Machine-learning estimates for real and hypothetical materials (not simulated directly).

Within ML-r²SCAN, glassy aluminum silicon yttrium titanium oxide (Al0.57Si0.27Y0.09Ti0.07O1.67) (remark: a learned potential made the glass) is found to have an estimated band gap including tail states of 3.36 eV. Within ML-r²SCAN, the (100) facet of scandium iridium oxide (ScIr2O6) [P4_2/mnm, No. 136] is found to have a surface energy of 1.79 J/m2. the O-terminated diamond(100)/Mo3P interface was studied in ML-r2SCAN with HSE06 band edges (remark: this method failed a lab check), where its n-type Schottky barrier equals 3.19 eV. Within ML-r²SCAN, amorphous SiO2/HfO2 with a mixed-oxide dipole layer (75% W, 25% Sc) (remark: a learned potential made the glass; this method failed a lab check; the HfO2 is largely crystalline) is found to have a ΔV_T of -0.156 V. Within ML-r²SCAN, Re3Ta on amorphous SiO2 (remark: a learned potential made the glass; this method failed a lab check) is found to have an effective work function of 4.17 eV. intermetallic ZrZn3Ga2Pd2 [R-3m, No. 166] was studied in ML-r²SCAN, where its ΔE_f equals -0.44 eV per atom. intermetallic NbRh6Be5 [Immm, No. 71] was studied in ML-HSE, where its estimated band-gap energy equals 0.00 eV. cesium zinc hydride (CsZnH3) [P2_1/c, No. 14] was studied in ML-r²SCAN, where its estimated band-gap energy equals 4.09 eV. Within ML-HSE, uranium trioxide [Pnma, No. 62] is found to have an estimated band-gap energy of 3.47 eV. Within ML-r²SCAN, yttrium indium oxide [Ibca, No. 73] is found to have an estimated band-gap energy of 2.77 eV. Pd on Tl's site in La3TlO6 [Cmc21] was studied in ML-r2SCAN with HSE06 band edges (remark: further charges may be stable), where its acceptor ionization energy (-/0) equals 2.17 eV. Within ML-r2SCAN+rVV10, monolayer α-In2Se3 (tetrahedral In down) on Ru(10-10) is found to have an unrelaxed work of separation W_sep of 4.29 J/m2. zinc vanadium oxide (Zn2VO4) [Imma, No. 74] was studied in ML-HSE, where its high-frequency dielectric constant ε_∞ equals 4.68. Within ML-r2SCAN+rVV10 with HSE06 band edges, orthorhombic MoO3(100) on cubic InP(100), coincidence cell 2 is found to have a valence-band edge of MoO3 above that of InP of -2.40 eV. Within ML-r²SCAN, Ca4Mg8O3F18 [P1] is found to have a ΔE_f of -3.76 eV per atom. Within ML-r2SCAN+rVV10 with HSE06 band edges, the Zn(0001)/ZnTiO3(10−14) interface is found to have an n-type Schottky barrier of 0.90 eV. Within ML-HSE, an indium substitutional on tin (In_Sn) in tin palladium oxide (Sn7PdO16) [Immm, No. 71] (remark: further charges may be stable) is found to have a (0/+) thermodynamic transition level above the valence band edge of 0.05 eV. Within ML-r²SCAN, LaTl2O4F [P4/mmm, No. 123] is found to have a shear modulus of 32.5 GPa. glassy tantalum silicon aluminum strontium oxide (Ta0.44Si0.35Al0.16Sr0.05O2.09) was studied in an ML model of a learned potential, where its mass density equals 4.62 g/cm^3. Within ML-HSE, potassium titanium sulfide (K3Ti2S14) [Cmce, No. 64] is found to have an estimated band-gap energy of 2.16 eV. the Ba(110)/HfC(110) interface was studied in ML-r2SCAN+rVV10 (remark: this method failed a lab check), where its ideal work of separation equals 2.50 J/m2. Pm-3m CsBr(110) on R-3m CsICl2(12-32) was studied in ML-r2SCAN+rVV10 with HSE06 band edges, where its valence-band edge of CsBr above that of CsICl2 equals 0.35 eV. hafnium zirconium oxide (Hf2ZrO6) [Pca2_1, No. 29] was studied in ML-r²SCAN (remark: without LO-TO splitting), where its highest phonon wavenumber at q = 0 (without LO–TO splitting) equals 764 1/cm. Within ML-r2SCAN+rVV10, C5H4O3N2 [Cmc2_1, No. 36] is found to have an electron effective mass of 4.1 m_0.